# Properties predicted by machine learning for possibly hypothetical materials

non-crystalline Te0.65As0.24Si0.11 by an ML model of a learned potential -> density 5.1 g/cm³